Compound	Space group	System	Theory	Result
rhombohedral PbSiO3	R-3, rhombohedral	-	ML-r²SCAN+rVV10	isotopically pure average lattice thermal conductivity at 300 K (r2SCAN, BTE) 15.7 W m-1 K-1
monoclinic Cs8Ca5Te4P4Se19	C2/c, monoclinic	-	ML-r²SCAN+rVV10	isotopically pure average lattice thermal conductivity at 300 K (r2SCAN, BTE) 0.34 W m-1 K-1
monoclinic LiSi2P3	C2/m, monoclinic	-	ML-r²SCAN+rVV10	isotopically pure average lattice thermal conductivity at 300 K (r2SCAN, BTE) 7.4 W m-1 K-1
monoclinic GdTa3O9	P2_1/m, monoclinic	temperature: 300	ML-r2SCAN meta-GGA	isotopically pure average lattice thermal conductivity at 300 K (r2SCAN, BTE) 5.3 W m-1 K-1
Ba2RuSbO6	P4222	at 300 K	ML-r2SCAN meta-GGA	monoisotopic lattice thermal conductivity 3.13 W m-1 K-1
triclinic CsCuF6	P-1, triclinic	at 300 K	ML-r2SCAN meta-GGA	monoisotopic lattice thermal conductivity 1.05 W m-1 K-1
rhombohedral Mg5TeSe3S	R-3m, rhombohedral	temperature: 300	ML-r2SCAN meta-GGA	isotopically pure average lattice thermal conductivity at 300 K (r2SCAN, BTE) 3.3 W m-1 K-1
Na4TiO4	P-1	-	ML-r2SCAN meta-GGA	isotopically pure average lattice thermal conductivity at 300 K (r2SCAN, BTE) 3.6 W m-1 K-1
hexagonal Rb4Au6S5	P-62c, hexagonal	at 300 K	ML-r²SCAN+rVV10	monoisotopic lattice thermal conductivity 0.50 W m-1 K-1
rhombohedral BiAsSe3	R3m, rhombohedral	temperature: 300	ML-r²SCAN+rVV10	isotopically pure average lattice thermal conductivity at 300 K (r2SCAN, BTE) 1.12 W m-1 K-1
Mg4Si2O9	P-3c1	at 300 K	ML-r2SCAN meta-GGA	monoisotopic lattice thermal conductivity 12.2 W m-1 K-1
orthorhombic Sr2ZnP2	Cmc2_1, orthorhombic	at 300 K	ML-r²SCAN+rVV10	monoisotopic lattice thermal conductivity 2.25 W m-1 K-1
monoclinic SrSeO4	P2_1/c, monoclinic	at 300 K	ML-r2SCAN meta-GGA	monoisotopic lattice thermal conductivity 1.45 W m-1 K-1
Lu2ZrO5	C2/m	at 300 K	ML-r2SCAN meta-GGA	monoisotopic lattice thermal conductivity 3.5 W m-1 K-1
Cs2SnS14	P21/c	at 300 K	ML-r2SCAN meta-GGA	monoisotopic lattice thermal conductivity 0.37 W m-1 K-1
monoclinic Sr3CaCu2O6	Cm, monoclinic	at 300 K	ML-r2SCAN meta-GGA	monoisotopic lattice thermal conductivity 5.8 W m-1 K-1
Sm2CuO4	I4/mmm	at 300 K	ML-r2SCAN meta-GGA	monoisotopic lattice thermal conductivity 7.9 W m-1 K-1
monoclinic CaMg3Si4O12	C2, monoclinic	at 300 K	ML-r2SCAN meta-GGA	monoisotopic lattice thermal conductivity 6.1 W m-1 K-1
monoclinic MnCrF5	C2/c, monoclinic	at 300 K	ML-r²SCAN+U	monoisotopic lattice thermal conductivity 2.12 W m-1 K-1
hexagonal Rb2BeSiO4	P6_3mc, hexagonal	temperature: 300	ML-r2SCAN meta-GGA	isotopically pure average lattice thermal conductivity at 300 K (r2SCAN, BTE) 2.89 W m-1 K-1
hausmannite (Mn3O4)	-	at 300 K	ML-r²SCAN+U	monoisotopic lattice thermal conductivity 13.6 W m-1 K-1
monoclinic RbKPdTeO5	P2_1/m, monoclinic	-	ML-r2SCAN meta-GGA	isotopically pure average lattice thermal conductivity at 300 K (r2SCAN, BTE) 2.78 W m-1 K-1
monoclinic CdCrO4	C2/c, monoclinic	at 300 K	ML-r2SCAN meta-GGA	monoisotopic lattice thermal conductivity 2.26 W m-1 K-1
orthorhombic GaSbS	Pnma, orthorhombic	temperature: 300	ML-r2SCAN meta-GGA	isotopically pure average lattice thermal conductivity at 300 K (r2SCAN, BTE) 6.7 W m-1 K-1